| crystal | symmetry | method | remark | result |
|---|---|---|---|---|
| Li₄MnCr₃O₈ | C2/m | ML-r2SCAN+U and PBEsol+U | - | frequency of the highest polar LO mode 710 cm^-1 |
| K₂TlMnI₆ | P1̄ | ML-r2SCAN+U+rVV10 | - | DFT+SOC formation energy -1.00 eV atom⁻¹ |
| SrPtH₂Cl₈ | P1̄ | ML-r2SCAN + SOC | - | spin splitting of the valence band 0.00 meV |
| C₁₂H₉ClN₂O₂Mn | P1̄ | ML-r2SCAN + SOC | - | spin splitting of the valence band 0.00 meV |
| Ga₃CuAg₂Zn₃ | P6̄2m | ML-r²SCAN | - | E 74 GPa |
| SrNiZn | C2/m | ML-r²SCAN | - | optical reflectivity R at 450 nm 54.2 % |
| TiAsMoZr | P4mm | ML-r²SCAN | - | absorptive part of the interband relative permittivity at 2 eV 24.9 |
| amorphous Mg48Ca31In13Ga8 oxide | - | ML-r2SCAN with HSE06's shift | a learned potential made the glass; this method failed a lab check | n (λ = 633 nm) 1.829 |